These notes report only estimates from a machine-learned model of what the named methods would give, not calculations or measurements. Some random noise has been added.

Entry for SiGe, ordered as zinc blende (the real alloy is random) with S at a site normally held by Si sitting right next to one Au atom in place of a host Ge atom: surrogate HSE06 pair stabilization energy (energy saved by combining two neutral defects into a neutral complex) = 1.96 eV.
For a defect pair in germanium with C at a site normally held by Ge next to the Pt_i defect, we find the surrogate HSE06 defect-pair binding energy (all species neutral, positive for attraction) to be 0.5 eV.
Q: What is the surrogate r2SCAN relaxed adhesion energy (work per area to split the interface, minimized over which surface keeps the impurity) for Ti-ended Ti5Si3(0001) (Mn5Si3 structure) covered first with H at an areal density of 5.6 nm^-2 and then with Ta(110) (remark: not checked against measurements)? A: about 2.8 J/m².
Evaluating the segregation energy (negative when the best interface site is more stable than a site inside the semiconductor) for interstitial Cr sitting between the Pb film and the SiGe(001) surface (remark: an idealized interface) with surrogate r2SCAN gives -1.0 eV.
Surrogate HSE06 predicts the complex binding energy (sum of the two neutral formation energies minus that of the neutral pair) for the C_O substitutional defect and substitutional Ta on the Hf site side by side in monoclinic HfO2 to be about 3.79 eV.
Turning to 4H-SiC containing H at an interstitial site and an extra Ag atom between lattice sites as nearest neighbours, the surrogate HSE06 binding energy (separated minus paired, all defects neutral) amounts to 2.2 eV.
Within surrogate r2SCAN, the dopant segregation energy (positive if the dopant prefers the semiconductor interior to every interface site) for the Au_i defect where GdSi (FeB type) meets Si(110) (remark: an idealized interface) comes to -3.9 eV.
The interfacial segregation energy for one C atom in place of a host Si atom placed at the amorphous Si0.7Ge0.3O2-on-Si(001) interface (remark: an idealized interface; a learned potential made the glass), according to surrogate r2SCAN, is -0.70 eV.
For the Pd-on-Al substitution adjacent to substitutional vanadium on the Al site in θ-Al2O3, the surrogate HSE06 neutral-pair binding energy is 1.3 eV.
Next is substitutional Be at the interface between Ti and Si(110) (remark: an idealized interface), where surrogate r2SCAN puts the solute segregation energy (energy with the dopant at its preferred interface site less that with it in the semiconductor) at -1.8 eV.
Q: What is the surrogate r2SCAN interface segregation energy (lowest-energy interface site minus semiconductor bulk site) for a single W interstitial at the interface that Ge(001) forms with Pt2Ge (remark: an idealized interface)? A: about -2.86 eV.
Note that the surrogate HSE06 association energy (energy released on pairing, with all species neutral) for germanium with interstitial Ni sitting right next to O substituting for Ge is about 1.7 eV.
Estimated total binding energy (fully separated minus clustered, neutral charge states throughout) for the vacancy-centred GeMg2V cluster in Si (surrogate HSE06): about 5.0 eV.
Checked the surrogate r2SCAN relaxed separation work for the Ta(110)/bixbyite-type In2O3(110) interface after the addition of 1/3 ML of B (remark: not checked against measurements) and got about 2.7 J/m².
If you need the impurity-modified work of separation for Nb(110) on matlockite-type LaOCl(001) with Cr at 0.89 monolayer coverage trapped beneath the film (remark: not checked against measurements), surrogate r2SCAN gives 0.7 J/m².
In the surrogate HSE06 description of the Ti_i defect directly beside an interstitial S atom in C (Fd-3m), the pairing energy (isolated neutral defects minus neutral pair, positive if bound) is 6.43 eV.
Surrogate HSE06 | a single F interstitial directly beside an interstitial Pd atom in Si | binding energy (separated minus paired, all defects neutral) | 1.0 eV
